Surrogate-model predictions

| Crystal | Method | Ideal work of separation [J/m^2] |
|---|---|---|
| hexagonal C(0001)/BaAg2(112) | estimated r²SCAN+rVV10 | 0.53 |